A fitted model's guesses for materials that may not exist.

Sr3Ca3Ga8O18 [Fmm2]
functional: ML-r2SCAN shifted to the HSE06 gap
direct-transition absorption onset at α = 1 × 10⁴ cm⁻¹: 4.80 eV

C$_6$H$_{10}$N$_8$S$_2$ [#15]
functional: ML-r2SCAN+rVV10
first-order pressure coefficient of the electronic gap: -99 meV/GPa

Sr4Sn11ReO16 [P1]
functional: ML-DFT (r2SCAN)
energy change from FM to the most stable non-FM ordering: -3 meV per magnetic atom

KMnVO$_4$ [#2]
functional: ML-r2SCAN+U
single-crystal elastic constant C44: 17.3 GPa